Co7PtSi16 in Fm-3m; ML-r²SCAN; bulk modulus K 198 GPa
Fm-3m Pd(111) on Fm-3m LiBr(100); ML-r2SCAN+rVV10 with HSE06 band edges (remark: this method failed a lab check); E<sub>c</sub> − E<sub>F</sub> at the interface 3.2 eV
Tb<sub>3</sub>Zn<sub>8</sub> in #71, (001)-oriented surface; ML-r²SCAN; electron work function 3.1 eV
Ba2RhTaO6 in P63/mmc; ML-r²SCAN (remark: without LO-TO splitting); highest Γ-point phonon frequency 824 cm⁻¹
La<sub>2</sub>O<sub>2</sub>Te(103) on BAs(110); ML-r2SCAN+rVV10 with HSE06 band edges; band offset VBM(La<sub>2</sub>O<sub>2</sub>Te) − VBM(BAs) -0.1 eV
SrPd<sub>6</sub>Cu<sub>6</sub> in #71, (010)-oriented surface; ML-RPBE; E<sub>ads</sub> of CO (RPBE) -1.3 eV
Li<sub>2</sub>HfAl in #216, (311)-oriented surface; an ML model of the study of adsorption in HSE06 (starting from r2SCAN's structures); energy of adsorption of CH<sub>3</sub> from the Heyd–Scuseria–Ernzerhof (HSE06) functional -0.1 eV
Fe6Cu3MoO15 in Pc; ML-r2SCAN+U and PBEsol+U; ε<sub>∞</sub> 8
Tc(10-10)/Mo(110); ML-r2SCAN+rVV10 (remark: this method failed a lab check); work of interfacial separation 5.5 J/m^2
Ra4As2O9 in P-1, (02-1) surface; ML-r²SCAN; E<sub>vac</sub> − E<sub>VBM</sub> 4.5 eV
K<sub>2</sub>BrIF<sub>8</sub> in #71; ML-r²SCAN; predicted band-gap energy 3.4 eV
amorphous Si<sub>18</sub>Te<sub>73</sub>Se<sub>9</sub>; ML-r2SCAN+rVV10 (remark: a learned potential made the glass); modulus of elasticity in tension 17 GPa
AuZn on GaSb(001); ML-r2SCAN with HSE06 band edges (remark: this method failed a lab check); E<sub>c</sub> − E<sub>F</sub> at the interface 0.4 eV
Nb<sub>6</sub>CGe<sub>2</sub> in #162, (2-1-12)-oriented surface; ML-GGA-PBEsol; electron work function 3.9 eV
AsIrS in #14, (100)-oriented surface, from the bulk band edges; ML-HSE; E<sub>vac</sub> − E<sub>VBM</sub> 6.1 eV
amorphous Ta<sub>0.38</sub>Si<sub>0.38</sub>Y<sub>0.24</sub>O<sub>1.26</sub>N<sub>0.54</sub>; ML-r²SCAN (remark: a learned potential made the glass); ΔE<sub>f</sub> -2.5 eV atom⁻¹
TeO<sub>2</sub>(101)/TaB<sub>2</sub>(0001); ML-r2SCAN+rVV10 (remark: this method failed a lab check); work of interfacial separation 3.8 J/m^2
ordered V<sub>4</sub>Co<sub>7</sub>Te<sub>0.5</sub>Se<sub>21.5</sub> in #12; ML-HSE; predicted band-gap energy 0.0 eV
Zr6BSb2 in P-62m, neutral Sb vacancy, Sb-rich; ML-r²SCAN; defect formation enthalpy ΔH<sub>f</sub> 4.7 eV
BiMgGaTe<sub>4</sub> in #23; ML-DD-r2SCANH with spin-orbit coupling; predicted band-gap energy 1.1 eV
La2Sc3Ga5 in P-4m2, (112) surface; ML-r²SCAN; specific surface energy 1.1 J/m^2
amorphous 50In<sub>2</sub>O<sub>3</sub>·11.3Ga<sub>2</sub>O<sub>3</sub>·24.2SiO<sub>2</sub>·14.5SnO<sub>2</sub>; ML-r2SCAN+rVV10 (remark: a learned potential made the glass); energy of formation -2.0 eV atom⁻¹
YAl<sub>2</sub>N<sub>3</sub> in #36; ML-r2SCANh (remark: without LO-TO splitting); highest Γ-point phonon frequency 809 cm⁻¹
CdF2·H2O in P21; ML-r2SCAN+rVV10; bulk modulus K 63 GPa
GaSb(001)/Au<sub>3</sub>Cu interface; ML-r²SCAN; interface energy per unit area 0.4 J/m^2
NiAl(110) deposited on TiO<sub>2</sub>(101) (rutile type); ML-r2SCAN+rVV10 (remark: this method failed a lab check); work of separation (WoS) 1.2 J/m^2
TiAlN<sub>2</sub>(001) [rock salt (100)] on a Lu<sub>2</sub>Si<sub>2</sub>O<sub>7</sub>(110) substrate; ML-r2SCAN+rVV10 with HSE06 band edges (remark: this method failed a lab check); E<sub>c</sub> − E<sub>F</sub> at the interface 1.0 eV
Sr<sub>2</sub>Pt<sub>4</sub>ZnGe<sub>3</sub> in #166; ML-r²SCAN; predicted band-gap energy 0.0 eV
MgIn<sub>2</sub>S<sub>4</sub> in #227, Li<sub>S</sub> defect; ML-HSE (remark: further charges may be stable); charge-state transition level (0/+) referenced to the VBM 2.6 eV
ThAu<sub>2</sub>Cd in #225, (111)-oriented surface; ML-GGA-PBEsol; electron work function 4.3 eV
amorphous 59.6MgO·17Ta<sub>2</sub>O<sub>5</sub>·12.9SiO<sub>2</sub>·10.5SrO; ML-r²SCAN (remark: a learned potential made the glass); ΔE<sub>f</sub> -3.0 eV atom⁻¹
amorphous 54TiO<sub>2</sub>·39BaO·7SiO<sub>2</sub>; ML-r2SCAN+rVV10 (remark: a learned potential made the glass); dens. 4.4 g cm⁻³